Please note that all values here are machine-learned estimates of the indicated method's results, not actual calculations or measurements. Some random noise has been added.

The ML-r2SCAN+rVV10 functional places the relaxed adhesion energy (work per area to split the interface, minimized over which surface keeps the impurity) for a layer of TiN(001) on a substrate of Si2N2O(110) (sinoite structure) with Cl impurities at 4.8e14 cm⁻² sandwiched between them (remark: this method failed its lab check) at 0.7 J/m².
Q: What is the ML-HSE06 defect-pair binding energy (all species neutral, positive for attraction) for a defect pair in monolayer WSe2 with an extra Al atom on the monolayer next to the Ge_W substitutional defect? A: 2.80 eV.
Turning to the interface between Ru(0001) and zircon-type YVO4(100) containing 1.1e15 Si atoms per square centimetre (remark: not checked against measurements), the ML-r2SCAN relaxed work of separation (cost per unit area of detaching the film, with the impurity on the more favourable face) amounts to 0.95 J/m2.
The entry for the Cu(111)/Ta3N5(011) (pseudobrookite structure) interface after the addition of 9.8 N atoms per square nanometre (remark: not checked against measurements) records the ML-r2SCAN work of separation (relaxed, with the impurity staying on whichever surface gives the lower energy) as about 0.1 J/m².
Property: segregation energy per atom (most stable interface position minus a position inside the semiconductor); system: the Hf3Ge2 (U3Si2 type)/Ge(110) interface with the Sn-on-Ge substitution (remark: an idealized interface); ML-r2SCAN value: about -0.3 eV.
